ReNaO3S [P2_1/c] by ML-DFT-r2SCAN -> predicted ∂E_g/∂(ln V) 1.12 eV
Er2B2O5Cl2 [Pbam] by ML-DFT-r2SCAN (remark: 4f levels left out) -> predicted ∂E_g/∂(ln V) 0.43 eV
Ag2LiFe2P3O12 [C2/c] by ML-r2SCAN+U -> predicted ∂E_g/∂(ln V) -0.66 eV
BaCdOSe [P63mc] by ML-DFT-r2SCAN -> predicted ∂E_g/∂(ln V) -2.66 eV
MgBi2Se2S2 [P1] by ML-r2SCAN+rVV10 -> predicted ∂E_g/∂(ln V) 2.54 eV
CaAu(SeO3)2 [C2/c] by ML-DFT-r2SCAN -> predicted ∂E_g/∂(ln V) -0.06 eV
Ga2Ag2SeS3 [C2] by ML-DFT-r2SCAN -> predicted ∂E_g/∂(ln V) -3.16 eV
Mg3Al4Cr2O12 [C2/m] by ML-r2SCAN+U -> predicted ∂E_g/∂(ln V) -2.30 eV
C14F18O10Te2 [P-1] by ML-r2SCAN+rVV10 -> predicted ∂E_g/∂(ln V) 0.75 eV
Ba3Ti3Nb2VO15 [P1] by ML-r2SCAN+U -> predicted ∂E_g/∂(ln V) 3.30 eV
AuLaBa2O6 [Fm-3m] by ML-DFT-r2SCAN -> predicted ∂E_g/∂(ln V) -4.33 eV
Ra2Se7O18 [P-1] by ML-DFT-r2SCAN -> predicted ∂E_g/∂(ln V) 0.46 eV
Sr2YTaO6 [P-43m] by ML-DFT-r2SCAN -> predicted ∂E_g/∂(ln V) -2.74 eV
ScN3O9 [P2_1/c] by ML-r2SCAN+rVV10 -> predicted ∂E_g/∂(ln V) -0.08 eV
Ag2GaLi2KO4 [P2_1/c] by ML-DFT-r2SCAN -> predicted ∂E_g/∂(ln V) -1.35 eV
AlGaCu2Se2S2 [P1] by ML-DFT-r2SCAN -> predicted ∂E_g/∂(ln V) -5.43 eV